β-(In0.125Ga0.875)2O3/β-Al0.25In0.25Ga1.5O3 heterojunction, pseudomorphic on β-Ga2O3(010)
functional: an ML model of a dielectric-dependent hybrid+SOC
remark: this method failed a lab check
electron barrier from β-In0.25Ga1.75O3 into β-Al0.25In0.25Ga1.5O3: 0.22 eV

KNbO3/KTa0.25Nb0.75O3 heterojunction, pseudomorphic on SrHf0.5Ti0.5O3(001)
functional: an ML model of a dielectric-dependent hybrid+SOC
remark: this method failed a lab check
electron barrier from KNbO3 into KTa0.25Nb0.75O3: 0.09 eV

β-Al0.25In0.25Ga1.5O3/β-(Al0.25Ga0.75)2O3 heterojunction, pseudomorphic on β-Al0.75Ga1.25O3(−201)
functional: an ML model of a dielectric-dependent hybrid+SOC
remark: this method failed a lab check
electron barrier from β-Al0.25In0.25Ga1.5O3 into β-Al0.5Ga1.5O3: 0.29 eV

β-Al0.5Y0.25Sc1.25O3/β-Al1.25In0.25Ga0.5O3 on β-Ga2O3(010)
functional: an ML model of a dielectric-dependent hybrid+SOC
remark: this method failed a lab check
electron barrier from β-Al0.5Y0.25Sc1.25O3 into β-Al1.25In0.25Ga0.5O3: -0.90 eV

LaAl0.75Sc0.25O3/BiAlO3 on CaZr0.75Ti0.25O3(001)
functional: an ML model of a dielectric-dependent hybrid+SOC
remark: this method failed a lab check
electron barrier from LaAl0.75Sc0.25O3 into BiAlO3: -2.38 eV

KTaO3/K0.5Ag0.5Ta0.25Nb0.75O3 heterojunction, pseudomorphic on Ba0.5Pb0.5Hf0.25Sn0.75O3(001)
functional: an ML model of a dielectric-dependent hybrid+SOC
remark: this method failed a lab check
electron barrier from KTaO3 into K0.5Ag0.5Ta0.25Nb0.75O3: -0.55 eV

β-Al0.75In0.5Ga0.75O3/β-Al1.5In0.25Ga0.25O3 heterojunction, pseudomorphic on β-Al1.25In0.5Ga0.25O3(−201)
functional: an ML model of a dielectric-dependent hybrid+SOC
remark: this method failed a lab check
electron barrier from β-Al0.75In0.5Ga0.75O3 into β-Al1.5In0.25Ga0.25O3: 0.72 eV

PbZr0.5Hf0.5O3/LaLuO3 on LaScO3(001)
functional: an ML model of a dielectric-dependent hybrid+SOC
remark: this method failed a lab check
electron barrier from PbZr0.5Hf0.5O3 into LaLuO3: 3.07 eV

Ba0.5Sr0.5Ti0.5Ge0.5O3/KNbO3 on LaScO3(001)
functional: an ML model of a dielectric-dependent hybrid+SOC
remark: this method failed a lab check
electron barrier from Ba0.5Sr0.5Ti0.5Ge0.5O3 into KNbO3: -1.32 eV

BiScO3/BaHf0.75Ti0.25O3 heterojunction, pseudomorphic on SrTiO3(001)
functional: an ML model of a dielectric-dependent hybrid+SOC
remark: this method failed a lab check
electron barrier from BiScO3 into BaHf0.75Ti0.25O3: -0.22 eV

SrSn0.25Ti0.75O3/KNbO3 heterojunction, pseudomorphic on Ba0.5Pb0.5TiO3(001)
functional: an ML model of a dielectric-dependent hybrid+SOC
remark: this method failed a lab check
electron barrier from SrSn0.25Ti0.75O3 into KNbO3: -0.75 eV

Ca0.5Pb0.5GeO3/LaGaO3 heterojunction, pseudomorphic on LaGaO3(001)
functional: an ML model of a dielectric-dependent hybrid+SOC
remark: this method failed a lab check
electron barrier from Ca0.5Pb0.5GeO3 into LaGaO3: 3.16 eV